## Os5H9Cl2NaI6 (space group P-1, triclinic)
ML-r2SCAN+rVV10 results
bulk modulus B: 21 GPa

## Th5Sn4 (space group P63/mcm)
ML-r²SCAN results
ρ_calc: 10.1 g/cm^3

## MgNiRh (space group Imm2)
ML-r²SCAN results
RMS Fermi velocity: 3.90 ×10⁵ m/s

## La2O3 (space group P-3m1, trigonal)
ML-r²SCAN results
highest polar longitudinal optical phonon frequency: 545 cm⁻¹

## TiAgZn6 (space group Amm2)
ML-r²SCAN results
ρ × λ (best axis): 14.1 ×10⁻¹⁶ Ω m²

## VZrIrPd (space group F-43m, cubic)
ML-r²SCAN results
localized surface plasmon resonance quality factor −ε1/ε2 at 633 nm: 0.21

## ordered ZnSnSb0.5AsP0.5 (space group C2, monoclinic)
ML-r²SCAN results
maximum piezoelectric strain constant in shear: 2.12 pC/N

## WNi6O (space group P4/mmm, tetragonal)
ML-r²SCAN results
C66: 120.7 GPa

## Li2Sr3PuO6 (space group C2/m, monoclinic)
ML-r²SCAN results
spacing between the uppermost valence band and the next one of like spin: 0.049 eV

## ZrNiAs (space group Amm2, orthorhombic)
ML-r²SCAN results
ρ × λ (best axis): 15.6 ×10⁻¹⁶ Ω m²

## CaY2Sn2 (space group I4/mmm, tetragonal)
ML-r²SCAN results
imaginary part of the interband dielectric function at 1.25 eV: 15.0

## NiAuAl4 (space group P4/mmm, tetragonal)
ML-r²SCAN results
fraction of daylight transmitted by a 10-nm-thick film: 58.7 %

## Ca4As2Se (space group Fd-3m)
ML-r2SCAN+rVV10 shifted to the HSE06 gap results
direct absorption edge (α = 10 μm⁻¹): 3.07 eV

## amorphous Si89Al11 oxynitride with 90% N
ML-r2SCAN+rVV10 results
remark: a learned potential made the glass
average number of nearest neighbors per cation: 4.03

## Y3RhIr2In2Sn (space group Amm2)
ML-r²SCAN results
imaginary part of the interband dielectric function at 1 eV: 35.2

## CuMg2 (space group I4/mcm, tetragonal)
ML-r²SCAN results
imaginary part of the interband dielectric function at 0.5 eV: 88